These notes report only estimates from a machine-learned model of what the named methods would give, not calculations or measurements. Some random noise has been added.

This section concerns Si (Fd-3m) containing the Fe_i defect attached to a cluster of two Se substituted next to a vacancy, whose trapping energy (energy released when the neutral cluster binds one more neutral interstitial) in ML-HSE06 is 2.73 eV.
ML-HSE06 binding energy (energy released when two neutral defects form a neutral pair) for the nearest-neighbour pair of Re on the Si sublattice and Zr at a site normally held by Si in SiGe, ordered as zinc blende (the real alloy is random): 0.6 eV.
For the Sc interstitial directly beside one Hf atom in place of a host Si atom in SiGe, ordered as zinc blende (the real alloy is random), the pair binding strength (energy by which the neutral pair lies below its separate neutral constituents) at the ML-HSE06 level of theory is about 1.8 eV.
The ML-HSE06 binding energy (drop in energy from two distant neutral defects to one neutral pair) for one Sn atom in place of a host Ge atom with a single In atom replacing Ge as its nearest neighbour in SiGe, ordered as zinc blende (the real alloy is random) is 0.53 eV.
This section concerns SiGe, ordered as zinc blende (the real alloy is random) with one Y atom in place of a host Ge atom sitting right next to the Zr-on-Ge substitution, whose binding energy (cost of moving the two defects far apart, all species neutral) in ML-HSE06 is about 0.8 eV.
System: a single Fe interstitial next to the Pd_Si substitutional defect in SiGe, ordered as zinc blende (the real alloy is random); functional: ML-HSE06; pair dissociation energy (energy needed to split the neutral pair into isolated neutral defects): 1.9 eV.
Our ML-HSE06 estimate of the neutral-pair binding energy for Ge on a host lattice site next to substitutional Cd on the Si site in Si is -0.1 eV.
What does ML-HSE06 give for the binding energy of the added interstitial of the Al_i defect held at a monovacancy with two Bi substituted in its first shell in Ge (Fd-3m) (remark: all defects neutral)? 3.61 eV.
What does ML-HSE06 give for the defect-pair binding energy of substitutional Y on the Ge site and substitutional Sr on the Ge site on neighbouring sites in SiGe, ordered as zinc blende (the real alloy is random) (remark: all defects neutral)? about 1.5 eV.
Property: binding energy of the added interstitial; system: silicon containing interstitial Co attached to a single Bi4V defect (remark: all defects neutral); ML-HSE06 value: 0.6 eV.
Property: defect-pair binding energy (all species neutral, positive for attraction); system: the 1NN complex of S occupying one Si site with Cu occupying one Si site in silicon; ML-HSE06 value: 2.4 eV.
Evaluating the incremental binding energy (separate cluster and interstitial minus the combined complex, all neutral) for a dopant-vacancy complex of composition Zn4V in Ge with the Na_i defect attached with ML-HSE06 gives 2.4 eV.
For the neutral-pair binding energy of a pair of adjacent defects in SiGe, ordered as zinc blende (the real alloy is random) comprising H on the Si sublattice and the Cd-on-Si substitution, ML-HSE06 yields 0.8 eV.
